Estimated by a model fitted to DFT

Compound & Theory & Remark & Work of separation [J/m²] \\
\hline
WB(110) (α-MoB type) covered by W(110) & ML-r2SCAN+rVV10 & this method has passed no lab check, and failed one on pairs that react & 4.96 \\
Dy(10-11) [P63/mmc] on top of KPrO2(0001) [R-3m] & ML-r2SCAN+rVV10 & this method failed a lab check: work of separation & 0.49 \\
Pm-3m CuAu3(100) on Pm-3m VIr3(111) & ML-r2SCAN+rVV10 & - & 3.78 \\
MgAl2Se4(0001) [R-3m] on top of Gd3BiO3(20-1) [C2/m] & ML-r2SCAN+rVV10 & - & 0.67 \\
ThNiSn(110) [F-43m] on top of ZrS2(0001) [P-3m1] & ML-r2SCAN+rVV10 & - & 1.27 \\
Pm-3n Cr3Si(111) on R-3m As(0001) & ML-r2SCAN+rVV10 & - & 2.9 \\
Yb(111) [Fm-3m] on top of Ta2AlC(0001) [P63/mmc] & ML-r2SCAN+rVV10 & - & 3.03 \\
HoTl(110) [Pm-3m] on top of CdUO4(010) [Cmmm] & ML-r2SCAN+rVV10 & this method failed a lab check: work of separation & 2.52 \\